Neither calculated nor measured, every value below is a machine-learned model's estimate of what the named method would find. Some random noise has been added.

The table lists the ML-predicted r2SCAN dopant segregation energy (best interface site relative to the semiconductor interior, negative if the interface is preferred) for the P_Si substitutional defect at an interface site in the Cr/Si(111) stack (remark: an idealized interface) as -1.12 eV.
For Cd(0001) on baddeleyite-structured HfO2(001) with 3.8e14 Cl atoms per square centimetre between them (remark: not checked against measurements), the work of separation (relaxed, with the impurity staying on whichever surface gives the lower energy) expected from ML-predicted r2SCAN is 0.53 J/m2.
The binding energy (positive if they attract) (between neutral defects) obtained with ML-predicted HSE06 for Si on Ge's site next to interstitial Cl in diamond-cubic Ge (Fd-3m) is about 0.2 eV.
For Sn on Zn's site next to interstitial N in wurtzite ZnO (P63mc), ML-predicted HSE06 gives the binding energy of the complex (neutral pair from neutral constituents, energy released on pairing) as about 2.8 eV.
With exchange and correlation described by ML-predicted HSE06, the binding energy of the complex (neutral defects, > 0 is attractive) for the Fe_N–V_Si complex in sinoite (disilicon dinitride oxide) is 7.20 eV.
Checked the ML-predicted HSE06 pairing energy (isolated defects minus complex) for neutral pair from neutral constituents for the Cr–O complex (Cr_i–O_i) in diamond cubic Si and got 0.0 eV.
For the attachment energy (one extra neutral interstitial joining a neutral cluster, positive if bound) for one Pd atom in an interstitial position bound to a single N3V defect in diamond-cubic Ge (Fd-3m), the ML-predicted HSE06 value is 1.7 eV.
The table lists the ML-predicted HSE06 association energy for neutral defects (> 0 is attractive) for a complex of Ni replacing Si and interstitial W (Ni_{Si}–Wᵢ) in zinc-blende Si₀.₅Ge₀.₅ (F4̄3m, compositionally ordered alloy) as 2.2 eV.
For Bi at a site normally held by Ge at the LaCu2/Ge(110) interface (remark: an idealized interface), we find the ML-predicted r2SCAN segregation energy (best interface site versus semiconductor bulk, negative values favour pile-up) to be about -1.3 eV.
In the case of a vacancy whose nearest neighbours include three Te in Ge with a single Zr interstitial attached, the interstitial trapping energy (energy before capture minus energy after, neutral charge states throughout) from ML-predicted HSE06 is 1.91 eV.
